{"compound": "SrScAl intermetallic", "space_group": "P4/nmm, No. 129", "method": "ML-DFT (r2SCAN)", "bulk modulus [GPa]": 36.0}
{"compound": "hafnium boride Hf2B", "space_group": "Pmn21, No. 31", "method": "ML-DFT (r2SCAN)", "resistivity at 300 K [μΩ cm]": 57}
{"compound": "copper tin oxide Cu2SnO5", "space_group": "P2/c, No. 13", "system": "diffusion of interstitial Sn, ion charge: 2, path: the easiest", "method": "ML-r²SCAN on a learned potential's paths", "migration barrier [eV]": 1.16}
{"compound": "Cu3O2(AsO4)", "space_group": "Cmc21, No. 36", "method": "ML-DFT (r2SCAN)", "predicted band gap [eV]": 0.75}
{"compound": "terbium copper telluride TbCuTe2", "space_group": "P3m1, No. 156", "method": "ML-G0W0 with spin-orbit coupling", "remark": "4f levels left out", "predicted band gap [eV]": 1.09}
{"compound": "C2/m Al2O3(100) on Fm-3m MgO(100)", "method": "ML-r²SCAN+rVV10 with HSE06 band edges", "valence offset (film less substrate) [eV]": -0.35}
{"compound": "crystalline MoTiN2 on amorphous Al2O3 with 7 O/nm² between them", "method": "ML-DFT (r2SCAN)", "remark": "a learned potential made the glass; this method failed a lab check", "effective work function [eV]": 6.16}
{"compound": "Sm2Ge2O7", "space_group": "C2/m, No. 12", "method": "ML-r²SCAN, quasi-harmonic to first order", "mean linear thermal expansion at 300 K by r2SCAN [10⁻⁶/K]": 1.9}
{"compound": "Na2CuSbS4", "space_group": "P1, No. 1", "system": "(1 1 -1) facet", "method": "ML-r²SCAN+rVV10", "surface energy [J/m²]": 0.36}
{"compound": "SnGe3W8C4", "space_group": "P63/mmc", "method": "ML-PBEsol + SOC", "resistivity at 300 K [μΩ cm]": 52}
{"compound": "Co2Sn3 intermetallic", "space_group": "P-3m1, No. 164", "system": "(10-11) facet", "method": "ML-DFT (r2SCAN)", "work function [eV]": 4.38}
{"compound": "EuTaO4", "space_group": "P2/c", "system": "(110) surface", "method": "ML-r²SCAN+rVV10", "ionization potential [eV]": 6.55}
{"compound": "rhombohedral magnesium cyanamide (01-12)/rhombohedral RbErS2 (0001) heterojunction", "method": "ML-r²SCAN+rVV10 with HSE06 band edges", "remark": "4f levels left out", "valence offset (film less substrate) [eV]": -3.86}
{"compound": "cubic scandium trialuminide (100)/cubic silicon (111) interface, lattice match 2", "method": "ML-r²SCAN+rVV10", "remark": "this method failed a lab check", "work of separation [J/m²]": 2.46}
{"compound": "Ga0.4375Al0.5625N/Al0.75In0.25N heterojunction grown on GaN(0001)", "method": "ML-HSE06 + SOC", "remark": "this method failed a lab check", "hole barrier from the first layer into the second [eV]": -0.18}
{"compound": "tetragonal tantalum phosphide (101)/rhombohedral bismuth telluride (0001)", "method": "ML-r²SCAN+rVV10 with HSE06 band edges", "remark": "this method failed a lab check", "electron barrier [eV]": -0.59}